{"compound": "interface between crystalline TaBeN2 and amorphous HfSiO4, with 2 interfacial O atoms per nm²", "method": "ML-r2SCAN meta-GGA", "remark": "a learned potential made the glass; this method failed a lab check", "effective work function of the metal on the dielectric [eV]": 4.50}
{"compound": "Nb3V on amorphous Al2O3 with 4.5 O/nm² between them", "method": "ML-r2SCAN meta-GGA", "remark": "a learned potential made the glass; this method failed a lab check", "effective work function of the metal on the dielectric [eV]": 4.07}
{"compound": "largely disordered Pb3Ag on amorphous HfO2", "method": "ML-r2SCAN meta-GGA", "remark": "a learned potential made the glass; this method failed a lab check", "effective work function of the metal on the dielectric [eV]": 4.10}
{"compound": "OsNi on amorphous HfO2", "method": "ML-r2SCAN meta-GGA", "remark": "a learned potential made the glass; this method failed a lab check", "effective work function of the metal on the dielectric [eV]": 4.38}
{"compound": "interface between Zr3Nb and amorphous ZrO2", "method": "ML-r2SCAN meta-GGA", "remark": "a learned potential made the glass; this method failed a lab check", "effective work function of the metal on the dielectric [eV]": 3.73}
{"compound": "interface between largely disordered TaY and amorphous HfO2, with 2 interfacial O atoms per nm²", "method": "ML-r2SCAN meta-GGA", "remark": "a learned potential made the glass; this method failed a lab check", "effective work function of the metal on the dielectric [eV]": 3.42}
{"compound": "GaLa on amorphous HfO2", "method": "ML-r2SCAN meta-GGA", "remark": "a learned potential made the glass; this method failed a lab check", "effective work function of the metal on the dielectric [eV]": 3.28}
{"compound": "interface between crystalline Ta3Pd and amorphous ZrO2", "method": "ML-r2SCAN meta-GGA", "remark": "a learned potential made the glass; this method failed a lab check", "effective work function of the metal on the dielectric [eV]": 3.75}
{"compound": "interface between Ta3Sc and amorphous HfO2, with 2 interfacial O atoms per nm²", "method": "ML-r2SCAN meta-GGA", "remark": "a learned potential made the glass; this method failed a lab check", "effective work function of the metal on the dielectric [eV]": 3.58}
{"compound": "interface between HfSi and amorphous ZrO2", "method": "ML-r2SCAN meta-GGA", "remark": "a learned potential made the glass; this method failed a lab check", "effective work function of the metal on the dielectric [eV]": 3.77}
{"compound": "interface between IrY and amorphous Al2O3, with 4.5 interfacial O atoms per nm²", "method": "ML-r2SCAN meta-GGA", "remark": "a learned potential made the glass; this method failed a lab check", "effective work function of the metal on the dielectric [eV]": 3.64}
{"compound": "MoRu on amorphous ZrO2 with 2 O/nm² between them", "method": "ML-r2SCAN meta-GGA", "remark": "a learned potential made the glass; this method failed a lab check", "effective work function of the metal on the dielectric [eV]": 4.28}
{"compound": "interface between crystalline CaW and amorphous Al2O3, with 2 interfacial O atoms per nm²", "method": "ML-r2SCAN meta-GGA", "remark": "a learned potential made the glass; this method failed a lab check", "effective work function of the metal on the dielectric [eV]": 3.22}
{"compound": "interface between Au3Ti and amorphous ZrO2, with 4.5 interfacial O atoms per nm²", "method": "ML-r2SCAN meta-GGA", "remark": "a learned potential made the glass; this method failed a lab check", "effective work function of the metal on the dielectric [eV]": 4.53}
{"compound": "interface between largely disordered AlPt and amorphous SiO2", "method": "ML-r2SCAN meta-GGA", "remark": "a learned potential made the glass; this method failed a lab check", "effective work function of the metal on the dielectric [eV]": 4.13}
{"compound": "interface between crystalline Nb3ZrN4 and amorphous ZrO2", "method": "ML-r2SCAN meta-GGA", "remark": "a learned potential made the glass; this method failed a lab check", "effective work function of the metal on the dielectric [eV]": 3.58}
{"compound": "Pt3Ag on amorphous ZrO2", "method": "ML-r2SCAN meta-GGA", "remark": "a learned potential made the glass; this method failed a lab check", "effective work function of the metal on the dielectric [eV]": 4.76}
{"compound": "interface between CoPt and amorphous HfO2", "method": "ML-r2SCAN meta-GGA", "remark": "a learned potential made the glass; this method failed a lab check", "effective work function of the metal on the dielectric [eV]": 4.81}
{"compound": "interface between IrSc and amorphous HfSiO4, with 7 interfacial O atoms per nm²", "method": "ML-r2SCAN meta-GGA", "remark": "a learned potential made the glass; this method failed a lab check", "effective work function of the metal on the dielectric [eV]": 4.25}
{"compound": "Hf3Be on amorphous HfO2 with 2 O/nm² between them", "method": "ML-r2SCAN meta-GGA", "remark": "a learned potential made the glass; this method failed a lab check", "effective work function of the metal on the dielectric [eV]": 3.52}
{"compound": "interface between Hf3Cu and amorphous HfSiO4", "method": "ML-r2SCAN meta-GGA", "remark": "a learned potential made the glass; this method failed a lab check", "effective work function of the metal on the dielectric [eV]": 3.92}
{"compound": "interface between AuHf and amorphous ZrO2", "method": "ML-r2SCAN meta-GGA", "remark": "a learned potential made the glass; this method failed a lab check", "effective work function of the metal on the dielectric [eV]": 3.73}
{"compound": "interface between crystalline Ru3Al and amorphous HfO2", "method": "ML-r2SCAN meta-GGA", "remark": "a learned potential made the glass; this method failed a lab check", "effective work function of the metal on the dielectric [eV]": 4.39}
{"compound": "crystalline Hf3PdN4 on amorphous HfSiO4 with 7 O/nm² between them", "method": "ML-r2SCAN meta-GGA", "remark": "a learned potential made the glass; this method failed a lab check", "effective work function of the metal on the dielectric [eV]": 5.07}